Crystal & Symmetry & Theory & ρ$_{calc}$ [g/cm³] \\
\hline
InGd & Pnma, No. 62 & ML-r²SCAN & 7.96 \\
SnMn$_2$SrSe$_6$ & P1, No. 1 & ML-r²SCAN & 4.95 \\
InZn$_4$Sm$_5$ & P4/mmm, No. 123 & ML-r²SCAN & 7.60 \\
NpCaF$_6$ & P$\bar{4}$2$_1$m, No. 113 & ML-r²SCAN+rVV10 & 5.08 \\
InTa$_2$Ru$_{15}$ & C2/m, No. 12 & ML-r²SCAN & 13.0 \\
Mo$_2$SrSiAs$_6$ & Pbam, No. 55 & ML-r²SCAN & 5.92 \\
Re$_3$In$_4$O$_6$ & P$\bar{6}$m2, No. 187 & ML-r²SCAN+rVV10 & 9.9 \\
RhAsTe & P213 & ML-r²SCAN & 8.49 \\